Machine-learning estimates, not calculations

Calculations on the lithium–tellurium complex (Li_Al–Te_O) in alpha-aluminum(III) oxide (#167) with ML-predicted HSE (remark: shallow levels aren't counted) yield a (0/1-) level's depth below the conduction band minimum of 5.29 eV. With ML-HSE, we obtain for the cadmium–nitrogen complex (Cd_Al–N_i) in B3 aluminium arsenide (remark: shallow levels aren't counted) a (1-/2-) level's depth below the conduction band minimum of 0.64 eV. Calculations on a defect pair of a beryllium substitutional on zirconium and a vanadium interstitial in monoclinic zirconium(IV) oxide with ML-HSE (remark: shallow levels aren't counted) yield a (3+/1+) level's depth below the conduction band minimum of 4.44 eV. With ML-predicted HSE, we obtain for the sulfur–nickel complex (S_C–Ni_i) in 4H-carborundum (remark: shallow levels aren't counted) a (1+/0) level's depth below the conduction band minimum of 0.52 eV. Calculations on the nickel–rhenium complex (Ni_Hf–Re_Hf) in monoclinic hafnium(IV) oxide (#14) with ML-predicted HSE (remark: shallow levels aren't counted) yield a (4-/5-) level's depth below the conduction band minimum of 0.1 eV. Calculations on the beryllium–zinc complex (Be_Si–Zn_Si) in alpha-quartz silicon(IV) oxide (#154) with surrogate HSE (remark: shallow levels aren't counted) yield a (1+/0) level's depth below the conduction band minimum of 7.33 eV. Calculations on the germanium–chlorine complex (Ge_Ca–Cl_i) in fluorite calcium difluoride with ML-estimated HSE (remark: shallow levels aren't counted) yield a (3+/2+) level's depth below the conduction band minimum of 7.93 eV. Calculations on a defect pair of a titanium substitutional on aluminum and a vanadium interstitial in wurtzite aluminium nitride (#186) with ML-estimated HSE (remark: shallow levels aren't counted) yield a (1+/0) level's depth below the conduction band minimum of 1.72 eV. Calculations on the chlorine–silicon complex (Cl_O–Si_La) in rhombohedral perovskite lanthanum aluminium oxide with ML-estimated HSE (remark: shallow levels aren't counted) yield a (4+/2+) level's depth below the conduction band minimum of 5.26 eV. With ML-estimated HSE, we obtain for the chlorine–strontium complex (Cl_As–Sr_Ga) in zinc blende gallium monoarsenide (#216) (remark: shallow levels aren't counted) a (1+/1-) level's depth below the conduction band minimum of 0.11 eV. Calculations on the hafnium–vacancy complex (Hf_Si–V_N) in beta-trisilicon tetranitride (#176) with ML-estimated HSE (remark: shallow levels aren't counted) yield a (0/1-) level's depth below the conduction band minimum of 3.03 eV. With ML-HSE, we obtain for the tungsten–potassium complex (W_Si–K_i) in HfSiO4 (hafnium(IV) silicate) (#141) (remark: shallow levels aren't counted) a (0/1-) level's depth below the conduction band minimum of 1.56 eV.